Estimated by a model fitted to DFT

* polar orthorhombic HfO2, Lu on Hf's site next to Y on Hf's site: ML-HSE06 (remark: shallow levels aren't counted) +2/+1 level relative to the VBM 0.39 eV